Surrogate-model predictions

At the ML-predicted hybrid DFT (HSE06) level, the Va(Te)-Y(Cd) complex in sphalerite-type CdTe shows a binding energy (neutral pair from neutral constituents, > 0 is attractive) of 0.38 eV.

According to ML-predicted hybrid DFT (HSE06), Cr on C's site next to a vacancy of C in C in Fd-3m has a binding energy ((Cr(C)–Va(C))′ formed from Cr(C)× + Va(C)′, > 0 is attractive) of 9 eV.

At the ML-estimated hybrid DFT (HSE06) level, C on Hf's site next to Ta on Hf's site in monoclinic HfO2 in P21/c shows a binding energy (neutral pair from neutral constituents, > 0 is attractive) of 0.96 eV.

At the surrogate hybrid DFT (HSE06) level, the Ga(Si)-Ga(C) complex in 4H-CSi (remark: shallow levels aren't counted) shows a (+/0) CTL above the VBM of 0.66 eV.